Estimates, from a fitted model

It is known that F-43m Cd0.93Be0.07Te has an ML-estimated bulk modulus B of 42 GPa.
Take the ML-estimated optical refractive index of Eu2Zr2O5S2 to be 2.4.